| Formula | Functional | Remark | Effective gate work function φ_m,eff [eV] |
|---|---|---|---|
| crystalline IrPd/a-ZrO2 stack | ML-r²SCAN | a learned potential made the glass; this method failed a lab check | 5.01 |
| Sn3Ta/a-ZrO2 stack | ML-r²SCAN | a learned potential made the glass; this method failed a lab check | 4.28 |
| NbY/a-Al2O3 stack | ML-r²SCAN | a learned potential made the glass; this method failed a lab check | 3.39 |
| largely disordered Ir3Re/a-ZrO2 stack, with 4.5 interfacial O atoms per nm² | ML-r²SCAN | a learned potential made the glass; this method failed a lab check | 5.18 |
| Hf3In on amorphous ZrO2 with 4.5 O/nm² between them | ML-r²SCAN | a learned potential made the glass; this method failed a lab check | 3.59 |
| Pd3Tc on amorphous ZrO2 with 4.5 O/nm² between them | ML-r²SCAN | a learned potential made the glass; this method failed a lab check | 5.26 |
| crystalline HfTcC2/a-HfSiO4 stack, with 7 interfacial O atoms per nm² | ML-r²SCAN | a learned potential made the glass; this method failed a lab check | 4.39 |
| NbY/a-HfO2 stack | ML-r²SCAN | a learned potential made the glass; this method failed a lab check | 3.30 |
| Ru3Al/a-ZrO2 stack | ML-r²SCAN | a learned potential made the glass; this method failed a lab check | 4.30 |
| crystalline Ir3Cu/a-Al2O3 stack | ML-r²SCAN | a learned potential made the glass; this method failed a lab check | 5.22 |
| crystalline HfRe/a-HfO2 stack | ML-r²SCAN | a learned potential made the glass; this method failed a lab check | 3.73 |
| MoPt/a-HfSiO4 stack | ML-r²SCAN | a learned potential made the glass; this method failed a lab check | 4.67 |
| HfPd/a-HfO2 stack | ML-r²SCAN | a learned potential made the glass; this method failed a lab check | 3.59 |
| CoNi on amorphous HfO2 with 2 O/nm² between them | ML-r²SCAN | a learned potential made the glass; this method failed a lab check | 4.69 |
| NbV/a-SiO2 stack | ML-r²SCAN | a learned potential made the glass; this method failed a lab check | 3.93 |
| Pt3Mg/a-HfO2 stack | ML-r²SCAN | a learned potential made the glass; this method failed a lab check | 4.50 |
| crystalline AlZrN2/a-Al2O3 stack, with 2 interfacial O atoms per nm² | ML-r²SCAN | a learned potential made the glass; this method failed a lab check | 3.20 |
| largely disordered Mo3La/a-ZrO2 stack, with 4.5 interfacial O atoms per nm² | ML-r²SCAN | a learned potential made the glass; this method failed a lab check | 3.53 |
| Cd3Tl/a-ZrO2 stack, with 7 interfacial O atoms per nm² | ML-r²SCAN | a learned potential made the glass; this method failed a lab check | 5.01 |
| crystalline WN/a-SiO2 stack | ML-r²SCAN | a learned potential made the glass; this method failed a lab check | 4.36 |
| Ca3Mo on amorphous HfSiO4 | ML-r²SCAN | a learned potential made the glass; this method failed a lab check | 3.66 |
| crystalline PdRu on amorphous HfO2 | ML-r²SCAN | a learned potential made the glass; this method failed a lab check | 4.81 |
| crystalline Hf3RhN4/a-ZrO2 stack | ML-r²SCAN | a learned potential made the glass; this method failed a lab check | 3.70 |
| FeTa/a-HfO2 stack | ML-r²SCAN | a learned potential made the glass; this method failed a lab check | 3.80 |
| crystalline Mo3AlN4/a-HfO2 stack, with 2 interfacial O atoms per nm² | ML-r²SCAN | a learned potential made the glass; this method failed a lab check | 4.26 |
| largely disordered Pt3Sr/a-ZrO2 stack | ML-r²SCAN | a learned potential made the glass; this method failed a lab check | 4.21 |
| crystalline Ru3WN4/a-ZrO2 stack, with 7 interfacial O atoms per nm² | ML-r²SCAN | a learned potential made the glass; this method failed a lab check | 5.42 |
| IrSc/a-ZrO2 stack | ML-r²SCAN | a learned potential made the glass; this method failed a lab check | 3.72 |
| Fe3Al/a-ZrO2 stack | ML-r²SCAN | a learned potential made the glass; this method failed a lab check | 4.00 |
| crystalline TiWC2/a-HfO2 stack, with 4.5 interfacial O atoms per nm² | ML-r²SCAN | a learned potential made the glass; this method failed a lab check | 4.00 |
| crystalline OsTi/a-Al2O3 stack, with 2 interfacial O atoms per nm² | ML-r²SCAN | a learned potential made the glass; this method failed a lab check | 4.22 |
| SrY/a-ZrO2 stack | ML-r²SCAN | a learned potential made the glass; this method failed a lab check | 3.54 |